Rough figures, taken from calculations and perturbed at random.

If approximate r²SCAN is used for diffusion of Co-site Si via Co vacancies in hcp cobalt, the resulting Ea for diffusion is about 3.07 eV.
The approximate r²SCAN Ea for diffusion for diffusion of Ni-site Mn via Ni vacancies in Ni (nickel) is about 2.7 eV.
The entry for Mo migration by the vacancy mechanism in Pt (Fm-3m, fcc, on Pt's site, paired with a vacancy of Pt) records the approximate r²SCAN Ea for diffusion as about 3.6 eV.
Within approximate r²SCAN, the Ea for diffusion for diffusion of Al-site Zr via Al vacancies in Al (aluminum) comes to 1.77 eV.
In the case of Re migration by the vacancy mechanism in Pt (Fm-3m, fcc, on Pt's site, paired with a vacancy of Pt), the Ea for diffusion from approximate r²SCAN is 3.25 eV.
In the approximate r²SCAN description of Re migration by the vacancy mechanism in Ag (Fm-3m, fcc, on Ag's site, paired with a vacancy of Ag) (remark: The lowest form has the vacancy as far from the guest as the definition allows, so they may repel, and be kept together only by the definition), the Ea for diffusion is about 1.58 eV.
When diffusion of Cu-site Mn via Cu vacancies in Cu (copper) is treated with approximate r²SCAN, the Ea for diffusion is about 1.9 eV.
The entry for Ta migration by the vacancy mechanism in Nb (Im-3m, bcc, on Nb's site, paired with a vacancy of Nb) records the approximate r²SCAN Ea for diffusion as 3.0 eV.
Result for diffusion of Rh-site Re via Rh vacancies in Rh (rhodium metal), approximate r²SCAN level, Ea for diffusion: 4.5 eV.
In this work, the Ea for diffusion for vanadium migration by the vacancy mechanism in Co (P63/mmc, hcp, on Co's site, paired with a vacancy of Co) at the approximate r²SCAN level is 2.38 eV.
When diffusion of Pt-site Au via Pt vacancies in Pt (platinum) is treated with approximate r²SCAN, the Ea for diffusion is 2.0 eV.
For In migration by the vacancy mechanism in W (Im-3m, bcc, on W's site, paired with a vacancy of W), approximate r²SCAN gives the Ea for diffusion as about 5.68 eV.
Approximate r²SCAN Ea for diffusion for Ag migration by the vacancy mechanism in Au (Fm-3m, fcc, on Au's site, paired with a vacancy of Au): about 1.12 eV.
The predicted Ea for diffusion for diffusion of Ni-site In via Ni vacancies in Ni (nickel), using approximate r²SCAN, is 2.35 eV.
The approximate r²SCAN prediction for the Ea for diffusion of diffusion of Ag-site In via Ag vacancies in Ag (elemental silver) is about 1.3 eV.
When diffusion of Ru-site W via Ru vacancies in Ru (ruthenium metal) is treated with approximate r²SCAN, the Ea for diffusion is 4.90 eV.
